Calculated results with some random noise added

A Mn atom occupying an Al site in wurtzite AlN was studied in approximate HSE06, where its +1/0 ionization level above the VBM equals 1.69 eV.

Vacancy-mediated Cl diffusion in TiO2 (space group P42/mnm) (rutile, on O's site, paired with a vacancy of O, charge +3) was studied in approximate HSE06, where its migration energy (in all three dimensions) equals 2.19 eV.